ML estimates for real and hypothetical materials (not first-principles results).

P63mc PbI2(0001) [4H polytype] covered by P21/m NbSe3(001) / ML-r²SCAN+rVV10 with HSE06 band edges (remark: this method failed a lab check) / Φ_Bn 0.57 eV
Cmcm BaPd(010) on Immm RbO(011) / ML-r²SCAN+rVV10 with HSE06 band edges (remark: this method failed a lab check) / Φ_Bn 1.03 eV
I4/mmm Sr3Ti2O7(001) covered by P63/mmc CuS(0001) / ML-r²SCAN+rVV10 with HSE06 band edges (remark: this method failed a lab check) / Φ_Bn 0.88 eV
Pm-3m HoHg(100) on R-3m KSmS2(10-11) / ML-r²SCAN+rVV10 with HSE06 band edges (remark: this method failed a lab check; 4f levels left out) / Φ_Bn 0.16 eV
P41212 TeO2(100) covered by Pm-3m MgAg(100) / ML-r²SCAN+rVV10 with HSE06 band edges (remark: this method failed a lab check) / Φ_Bn 1.20 eV
F-43m CdS(111)A covered by P63/mmc Zr(10-11), fit 3 / ML-r²SCAN+rVV10 with HSE06 band edges (remark: this method failed a lab check) / Φ_Bn 0.13 eV
Cmcm Y3Ge4(001) on I41/a ZrGeO4(001) / ML-r²SCAN+rVV10 with HSE06 band edges (remark: this method failed a lab check) / Φ_Bn 1.05 eV
P63mc CdS(10-10) covered by P4/mmm SrNb4O6(001) / ML-r²SCAN+rVV10 with HSE06 band edges (remark: this method failed a lab check) / Φ_Bn -0.08 eV
R-3m GeSb2Te4(0001) covered by Pm-3m HoTl(100) / ML-r²SCAN+rVV10 with HSE06 band edges (remark: this method failed a lab check; 4f levels left out) / Φ_Bn -0.02 eV
P21/m MoTe2(001) on Pm-3m SrTiO3(100) / ML-r²SCAN+rVV10 with HSE06 band edges (remark: this method failed a lab check) / Φ_Bn 1.41 eV
Fm-3m MgSe(100) covered by C2/m TaSb2(10-1) / ML-r²SCAN+rVV10 with HSE06 band edges (remark: this method failed a lab check) / Φ_Bn 1.81 eV
Pnma SnS(100) covered by Fm-3m ThP(100) / ML-r²SCAN+rVV10 with HSE06 band edges (remark: this method failed a lab check) / Φ_Bn 0.01 eV
P6/mmm LaGa2(10-12) on P21/c La2Si2O7(001) / ML-r²SCAN+rVV10 with HSE06 band edges (remark: this method failed a lab check) / Φ_Bn 2.19 eV
Fm-3m YSe(100) on Fm-3m CdF2(111) / ML-r²SCAN+rVV10 with HSE06 band edges (remark: this method failed a lab check) / Φ_Bn 0.00 eV
R-3m LiRhO2(10-14) covered by Fd-3m LaNi2(110) / ML-r²SCAN+rVV10 with HSE06 band edges (remark: this method failed a lab check) / Φ_Bn 1.49 eV
P63cm YInO3(11-20) covered by P63/mmc Sm(0001) / ML-r²SCAN+rVV10 with HSE06 band edges (remark: this method failed a lab check; 4f levels left out) / Φ_Bn -0.03 eV
F-43m BAs(110) covered by Cmcm CrB(111) / ML-r²SCAN+rVV10 with HSE06 band edges (remark: this method failed a lab check) / Φ_Bn 1.14 eV
P-3m1 TiS2(0001) covered by Pm-3m Sc3InN(111) / ML-r²SCAN+rVV10 with HSE06 band edges (remark: this method failed a lab check) / Φ_Bn 0.22 eV
F-43m CdSe(110) covered by I4/mcm Ta2Si(101) / ML-r²SCAN+rVV10 with HSE06 band edges (remark: this method failed a lab check) / Φ_Bn -0.21 eV
Pm-3m KHgF3(110) covered by P4/mbm Nb3B2(100) / ML-r²SCAN+rVV10 with HSE06 band edges (remark: this method failed a lab check) / Φ_Bn 0.02 eV
Pm-3m AuZn(100) on P41212 TeO2(101) / ML-r²SCAN+rVV10 with HSE06 band edges (remark: this method failed a lab check) / Φ_Bn 1.31 eV
P4/nmm NdSF(001) covered by Fm-3m HfN(100) / ML-r²SCAN+rVV10 with HSE06 band edges (remark: this method failed a lab check; 4f levels left out) / Φ_Bn -0.34 eV
I-42d ZnSnSb2(110) covered by P6/mmm HfB2(10-11) / ML-r²SCAN+rVV10 with HSE06 band edges (remark: this method failed a lab check) / Φ_Bn 0.18 eV
Cmc21 Ge2ON2(010) covered by Fm-3m Ir(100) / ML-r²SCAN+rVV10 with HSE06 band edges (remark: this method failed a lab check) / Φ_Bn 2.11 eV
R-3m Ca2PI(10-11) covered by Pnma ZrGe(110) / ML-r²SCAN+rVV10 with HSE06 band edges (remark: this method failed a lab check) / Φ_Bn 0.88 eV
I4/mmm Bi2O2Se(101) covered by Im-3m Cr(110) / ML-r²SCAN+rVV10 with HSE06 band edges (remark: this method failed a lab check) / Φ_Bn -0.67 eV
F-43m CdTe(110) covered by P63/mmc Zr2InN(0001) / ML-r²SCAN+rVV10 with HSE06 band edges (remark: this method failed a lab check) / Φ_Bn -0.15 eV
Fm-3m MgO(100) covered by R-3m Bi(0001) / ML-r²SCAN+rVV10 with HSE06 band edges (remark: this method failed a lab check) / Φ_Bn 4.23 eV
Fm-3m CoSi2(110) on R-3m Ba3Nb2O8(01-15) / ML-r²SCAN+rVV10 with HSE06 band edges (remark: this method failed a lab check) / Φ_Bn 2.01 eV
P42/mnm TiO2(100) covered by I41md NbP(101) / ML-r²SCAN+rVV10 with HSE06 band edges (remark: this method failed a lab check) / Φ_Bn 0.50 eV
Fm-3m TaC(100) on P4/nmm LiOH(001) / ML-r²SCAN+rVV10 with HSE06 band edges (remark: this method failed a lab check) / Φ_Bn 1.88 eV
Fm-3m Co2FeAl(110) on F-43m CdTe(100) / ML-r²SCAN+rVV10 with HSE06 band edges (remark: this method failed a lab check) / Φ_Bn 0.57 eV